Machine-learning estimates, not calculations

Task: estimate the ML-estimated r2SCAN+rVV10 result for P63/mmc Ru(0001) on I4/mcm Fe2B(211).
Answer: work of separation 4.8 J m⁻²

Q: What does ML-estimated r2SCAN+rVV10 give for monoclinic Pt3Si (110) on a cubic LaMg (110) substrate?
A: The work of separation is 3.8 J m⁻².

Task: estimate the ML-estimated r2SCAN+rVV10 result for Ibam Ti6Ge5(010) on Fm-3m NaCl(100) (remark: this method failed a lab check: work of separation).
Answer: work of separation 0.5 J m⁻²

Task: estimate the ML-estimated r2SCAN+rVV10 result for γ-Ni (100) on a cubic NiAl (110) substrate.
Answer: work of separation 4.7 J m⁻²

Task: estimate the ML-estimated r2SCAN+rVV10 result for cubic Laves phase MgCu2 (111) on a Fe2P-type Pd2Si (0001) substrate.
Answer: work of separation 2.9 J m⁻²

Q: What does ML-estimated r2SCAN+rVV10 give for hexagonal MoN (10-10) on a cubic AlP (110) substrate (remark: this method failed a lab check: work of separation)?
A: The work of separation is 2.5 J m⁻².

Task: estimate the ML-estimated r2SCAN+rVV10 result for cubic TaIr3 (110) on a cubic ZrB12 (110) substrate.
Answer: work of separation 5.3 J m⁻²

Q: What does ML-estimated r2SCAN+rVV10 give for cubic ZrN (100) on a face-centered cubic Pd (111) substrate?
A: The work of separation is 3.5 J m⁻².

Task: estimate the ML-estimated r2SCAN+rVV10 result for body-centered cubic Mo (100) on a B1 HoS (100) substrate.
Answer: work of separation 2.4 J m⁻²

Task: estimate the ML-estimated r2SCAN+rVV10 result for Fm-3m Co2MnGa(110) on I4/m Ti4O5(100).
Answer: work of separation 2.8 J m⁻²

Task: estimate the ML-estimated r2SCAN+rVV10 result for tetragonal NbP (103) on a cubic BaS (100) substrate (remark: this method failed a lab check: work of separation).
Answer: work of separation 0.6 J m⁻²

Task: estimate the ML-estimated r2SCAN+rVV10 result for hexagonal Hf5Ge3 (10-10) on a cubic ZrIr3 (110) substrate.
Answer: work of separation 5.7 J m⁻²

Task: estimate the ML-estimated r2SCAN+rVV10 result for hexagonal AlB2 (0001) on a tetragonal MgH2 (110) substrate (remark: this method failed a lab check: work of separation).
Answer: work of separation 1 J m⁻²

Q: What does ML-estimated r2SCAN+rVV10 give for rhombohedral Sb (0001) on a 1:2 ordered perovskite Ba3MgNb2O9 (0001) substrate (remark: this method failed a lab check: work of separation)?
A: The work of separation is 0.4 J m⁻².

Task: estimate the ML-estimated r2SCAN+rVV10 result for trigonal Ta2C (01-11) on a cubic C (110) substrate (remark: this method failed a lab check: work of separation).
Answer: work of separation 4.2 J m⁻²

Task: estimate the ML-estimated r2SCAN+rVV10 result for trigonal Co2AlSi2 (11-20) on a Pu2C3-type Y2C3 (110) substrate.
Answer: work of separation 2.4 J m⁻²